formula; space group; system; method; remark; result
BaF₅Y; C2/c, No. 15; -; ML-r²SCAN; -; incompressibility 80 GPa
lithium perchlorate; Cmcm, No. 63; -; ML-r²SCAN; without LO-TO splitting; highest phonon wavenumber at q = 0 (without LO–TO splitting) 1178 cm-1
Be2TeSe; I-42d; P on Se's site; ML-r2SCAN with HSE06 band edges; further charges may be stable; transition level ε(0/-1) measured from the VBM 0.49 eV
amorphous Si85B15 oxynitride with 25% N; -; -; ML-r2SCAN with HSE06's shift; "a learned potential made the glass; this method failed a lab check"; predicted optical band gap (Tauc) 5.61 eV